# Values estimated by a neural network for known or invented materials (not first-principles results)

When ordered CdSiAg2Te1.2Se2S0.8 [#11] is calculated with ML-r2SCAN+rVV10, the conduction-band effective mass is 0.198 m₀.
When RaRh2O6 (radium rhodium oxide) [#162] is calculated with ML-r2SCAN meta-GGA, the conduction-band effective mass is 5.5 m₀.
We ran ML-r2SCAN+U on Ag3MnF6 [P21/c] and found that its conduction-band effective mass is 4.2 m₀.
When Cs2(OH)Cl [P21/m] is calculated with ML-r2SCAN+rVV10, the conduction-band effective mass is 0.43 m₀.
We ran ML-r2SCAN+rVV10 on C10H16ClN2S4Sb [#2] and found that its conduction-band effective mass is 4.1 m₀.
We ran ML-r2SCAN+rVV10 on C11H15N3O7 [#2] and found that its conduction-band effective mass is 8.8 m₀.
We ran ML-r2SCAN meta-GGA on Li8ZrGe3WN10 [#31] and found that its conduction-band effective mass is 1.72 m₀.
When intermetallic MgTaOsGa [#216] is calculated with ML-r2SCAN meta-GGA, the conduction-band effective mass is 0.44 m₀.
When La2ZnSe4 [P21/m] is calculated with ML-r2SCAN+rVV10, the conduction-band effective mass is 0.47 m₀.
When NaGaTe2 (sodium gallium telluride) [#33] is calculated with ML-r2SCAN+rVV10, the conduction-band effective mass is 0.52 m₀.
When InKCl2F2 [#123] is calculated with ML-r2SCAN meta-GGA, the conduction-band effective mass is 0.50 m₀.
We ran ML-r2SCAN+rVV10 on MgCrCoO4 (magnesium chromium cobalt oxide) [#12] and found that its conduction-band effective mass is 1.99 m₀.